Values estimated by a neural network for materials that may not exist (not calculations):

Cu12MgGa3S15Cl [R3m] by ML-r²SCAN → modulus of elasticity in shear 23 GPa
Th3Sb4 (110) on MgSe2 (110) by ML-r2SCAN+rVV10 with HSE06 band edges → Ev(Th3Sb4) - Ev(MgSe2) 1.3 eV